Estimates, from a fitted model

Columns: ML-estimated volume per atom [Å³]; ML-estimated formation enthalpy [eV/atom]
CuV8Sr3Se16: 21, -1.13
DyTeSn (P4/nmm, no. 129): 28, -1.13
MgNa2O2: 12.6, -2.12
S7SbY3: 22, -1.71
ScPdGd: 23, -0.68
Ge2K3O7Y: 16.3, -2.46
Cs5LuTe2S8: 34, -1.17
Al2BaP2O7: 15.5, -3.08
Li5SiP3 (P21/c, no. 14): 15.9, -0.76
PdCsCl4: 31, -1.23
PbCaP2O8: 12.7, -2.40
Fe4SI2O4: 19.5, -1.12
H14PdTe10Cl2N2O2: 17.5, -0.33
AlRb3O3: 19.6, -2.25
NiNb2Se4: 19.0, -0.86
YbKO2: 15.3, -3.01